Machine-learning estimates for real and hypothetical materials (not simulated directly):

## Pd(110)/1L-BiOCl
ML-r2SCAN+rVV10 with HSE06 band edges results
remark: this method failed a lab check
electron injection barrier: 0.01 eV